Hf3Bi/amorphous ZrO2, interfacial oxygen 7 nm⁻² was studied in ML-DFT (r2SCAN) (remark: a learned potential made the glass), where its unrelaxed W_ad equals 3.53 J/m^2.
Within ML-DFT (r2SCAN), the (001) facet of K2MgCd2Si2H10 in P-1 is found to have an IP of 4.44 eV.
Pr2O3 (110) (Ia-3) deposited on GeAsSe (001) (Pnna) was studied in ML-r2SCAN+rVV10 (remark: this method failed a lab check), where its interfacial work of separation equals 0.41 J/m^2.
Within ML-r2SCAN+rVV10, BaAgTaSe4 in P21/m (remark: without LO-TO splitting) is found to have an ω_max(Γ) of 287 cm⁻¹.
CuGa2 on top of Si (111), with Ir segregation was studied in ML-r2SCAN with HSE06 band edges (remark: this method failed a lab check), where its E_c − E_F at the interface equals 0.64 eV.
Within ML-r2SCAN with HSE06 band edges, Ni2Si on top of F-terminated diamond (001) (remark: this method failed a lab check) is found to have an E_c − E_F at the interface of 1.66 eV.
Within ML-HSE06 with spin–orbit coupling, the In0.375Al0.4375Ga0.1875As/In0.125Ga0.875Sb heterojunction, coherently strained to (001)-oriented InAs0.75Sb0.25 (remark: this method failed a lab check) is found to have a barrier height for holes going from the first layer to the second layer of -0.53 eV.
The (11-2) surface of Y2HfS5 in C2/m was studied in ML-r2SCAN+rVV10, where its IP equals 6.02 eV.
CrB on top of InP (001) was studied in ML-r2SCAN with HSE06 band edges (remark: this method failed a lab check), where its E_c − E_F at the interface equals 0.32 eV.
Sc24Ga10Ni7B in P42/mmc was studied in ML-DFT (r2SCAN), where its intrinsic resistivity at 300 K equals 203 μΩ-cm.
Within ML-r2SCAN with HSE06 band edges, RuB2 on 6H-SiC(0001) (remark: this method failed a lab check) is found to have an E_c − E_F at the interface of 1.32 eV.
A copper-for-cadmium substitution (Cu_Cd) in CdV2O6 in C2/m (optimal growth conditions for forming the defect) was studied in ML-r2SCAN with HSE06 band edges (remark: further charges may be stable), where its formation energy ΔE_f with the Fermi level at the center of the bandgap equals 0.23 eV.
Interstitial H in Rb3BaYZrSb4 in P1 was studied in an ML model of the study of a defect (r2SCAN, against HSE06's band edges) (remark: further charges may be stable), where its defect formation energy (DFE) with E_F at the center of the band gap, under defect-favoring growth conditions equals 0.91 eV.
Within ML-r2SCAN+rVV10 with HSE06 band edges, a Ga (001) (Cmce) contact on ZnF2 (100) (P42/mnm) (remark: this method failed a lab check) is found to have an E_c − E_F at the interface of 0.91 eV.
a-Hf0.53Al0.34Zr0.13OxNy (N/(N+O) = 0.5) was studied in ML-r2SCAN+rVV10 (remark: a learned potential made the glass), where its formation energy E_f equals -2.52 eV/atom.
Within ML-DFT (r2SCAN), Lu8AlSn3Au8 in F-43m is found to have a formation energy per atom of -0.86 eV/atom.